Machine-learning estimates, not calculations

[ML-HSE06] TiO2 (space group I41/amd), +1 state of F_O bound to a nearest-neighbour O vacancy, anatase: diffusion barrier = 2.38 eV
[ML-r2SCAN] C (space group Fd-3m), -2 state of vacancy-mediated Mo_C (V_C partner), diamond-cubic: migration energy = 7.83 eV
[ML-r2SCAN] ZnTe (space group F-43m), B_int in charge state +3, zinc-blende: migration energy = 0.95 eV
[ML-estimated r2SCAN] InP (space group F-43m), 0 state of diffusing Te interstitials, zinc-blende: hopping barrier for long-range diffusion = 0.87 eV
[ML-r2SCAN] TaC, Te_C–V_C pair, rock-salt: migration barrier = 4.61 eV
[ML-estimated HSE06] MoS2 (space group P63/mmc), +1 state of interstitially diffusing Cl, bulk 2H: hopping barrier for long-range diffusion = 0.81 eV
[ML-r2SCAN] ZrO2 (space group P21/c), Ta atom at an interstitial site in the +1 charge state, monoclinic: migration enthalpy = 2.74 eV
[ML-estimated r2SCAN] zircon, ZrSiO4, diffusing C interstitials, q = -2: migration barrier = 1.33 eV